# A fitted model's guesses for real and hypothetical materials

With ML-HSE06 hybrid DFT, we obtain for Y6CuSe3S2 (C2/m) an estimated band gap Eg of 0.00 eV.
With ML-HSE06 hybrid DFT, we obtain for Ca3AgHClF3 (Imm2) an estimated band gap Eg of 1.08 eV.
Calculations on Nb2GdK3O8 (P-3m1) with ML-HSE06 hybrid DFT yield an estimated band gap Eg of 5.88 eV.
With ML-HSE06 hybrid DFT, we obtain for Co3TeF8 (P6_3mc) an estimated band gap Eg of 2.95 eV.
With ML-HSE06 hybrid DFT, we obtain for AlLiGeS4 (P-1) an estimated band gap Eg of 3.59 eV.
With ML-HSE06 hybrid DFT, we obtain for IrPdLi4O6 (C2) an estimated band gap Eg of 1.47 eV.
With ML-HSE06 hybrid DFT, we obtain for ScAg2Ge (P6_3/mmc) an estimated band gap Eg of 0.00 eV.
With ML-HSE06 hybrid DFT, we obtain for ThSn3O8 (Pmn21) an estimated band gap Eg of 3.51 eV.
With ML-HSE06 hybrid DFT, we obtain for V3BaO8 (P-1) an estimated band gap Eg of 2.59 eV.
With ML-HSE06 hybrid DFT, we obtain for MnAg2AsS4 (P1) an estimated band gap Eg of 0.62 eV.
Calculations on Bi2In2Hg (P2_1/m) with ML-HSE06 hybrid DFT yield an estimated band gap Eg of 0.00 eV.
Calculations on Pt4Mo27Se2S6 (P1) with ML-HSE06 hybrid DFT yield an estimated band gap Eg of 0.00 eV.
Calculations on Na4Rb2Ge3O6 (P2_1) with ML-HSE06 hybrid DFT yield an estimated band gap Eg of 2.80 eV.
Calculations on Ga2K2Te3 (R32) with ML-HSE06+D3 yield an estimated band gap Eg of 1.92 eV.
With ML-G0W0 with spin-orbit coupling, we obtain for K6CdAs2Se (R-3m) an estimated band gap Eg of 1.94 eV.
Calculations on C8H14NO7V (P-1) with ML-GW (G0W0 from r2SCAN) yield an estimated band gap Eg of 5.11 eV.
With ML-HSE06 hybrid DFT, we obtain for Fr4Cs2Bi4Te2Pt3 (R-3m) an estimated band gap Eg of 1.20 eV.
Calculations on VTi2GaO8 (I-4m2) with ML-GW (G0W0 from HSE06) yield an estimated band gap Eg of 3.46 eV.
Calculations on Er2Ra3O5F2 (I4/mmm) with ML-HSE06 hybrid DFT (remark: 4f levels left out) yield an estimated band gap Eg of 5.00 eV.
With ML-G0W0 with spin-orbit coupling, we obtain for ordered Hg0.75Zn0.25S (P-43m) an estimated band gap Eg of 0.91 eV.
Calculations on Al4Na6Si3S9O6 (P-1) with ML-HSEsol yield an estimated band gap Eg of 4.71 eV.
With ML-HSE06 hybrid DFT, we obtain for C32H34Cl2O2S2 (P-1) an estimated band gap Eg of 4.01 eV.
Calculations on H4PbC3Se2N2O5 (P2_1/c) with ML-HSE06 hybrid DFT yield an estimated band gap Eg of 4.10 eV.
With ML-HSE06 hybrid DFT, we obtain for NbLa2CaO6 (R-3) an estimated band gap Eg of 1.79 eV.